Task: estimate the ML-r2SCAN+rVV10 result for the (1 1 1) facet of Cl6 Rb2 Se1 [No. 225] (from the bulk band edges).
Answer: ionization potential 6.41 eV

Q: What does ML-DFT-r2SCAN give for largely disordered Al3Be on an amorphous Al2O3 substrate (remark: a learned potential made the glass; this method failed a lab check)?
A: The effective workfunction Φ_eff is 3.62 eV.

Q: What does ML-r2SCAN with HSE06 band edges give for the V3B2/ZnO (000-1) interface (remark: this method failed a lab check)?
A: The Schottky barrier to the conduction band is 0.11 eV.

Task: estimate the ML-HSE06+SOC result for the junction between Zn0.375Cd0.625S0.0625Se0.9375 and AlAsSb (50% Sb), coherently strained to (001)-oriented GaSb (remark: this method failed a lab check).
Answer: conduction band discontinuity ΔEc (positive if higher in AlAs0.5Sb0.5) 0.78 eV

Q: What does ML-DFT-r2SCAN give for the YAu/Si (111) interface?
A: The interface energy is 0.24 J/m2.

Task: estimate the ML-DFT-r2SCAN result for LiVRuSi [F-43m].
Answer: me* 0.43 m₀

Q: What does ML-r2SCAN+rVV10 give for In (101) deposited on XeF2 (110) (remark: this method failed a lab check)?
A: The interface separation energy is 1.30 J/m2.

Task: estimate the ML-DFT-PBEsol result for the (0 0 1) facet of Ca4 Ni15 Zn5 [No. 11].
Answer: surface energy σ 1.48 J/m2

Q: What does ML-GW (G0W0 from r2SCAN) give for As8 Sr1 [No. 2]?
A: The estimated Eg is 1.00 eV.

Q: What does ML-DFT-r2SCAN give for the Au3Cu/O-terminated diamond (100) interface?
A: The interface energy is -0.62 J/m2.

Task: estimate the ML-r2SCAN+rVV10 result for amorphous Ta68Pb23Si9 oxide (remark: a learned potential made the glass).
Answer: formation energy per atom -2.79 eV per atom

Task: estimate the ML-DFT-HSE06 result for amorphous Al-Sr-Si-O (cation ratio Al:Sr:Si = 52:43:5) (remark: a learned potential made the glass).
Answer: estimated gap with tail states 4.79 eV

Q: What does ML-DFT-r2SCAN give for Ir12 K1 Mn2 Sc4 Sn2 [No. 123]?
A: The bulk modulus is 125 GPa.

Task: estimate the ML-r2SCAN+rVV10 result for a Co (10-10) contact to 1L-GaS.
Answer: unrelaxed work of separation W_sep 0.86 J/m2

Q: What does ML-DFT-HSE06 give for Nb3 O8 Zr1 [No. 115]?
A: The estimated Eg is 0.10 eV.

Q: What does ML-r2SCAN+rVV10 give for C8H13N3O5 [No. 4]?
A: The estimated Eg is 4.32 eV.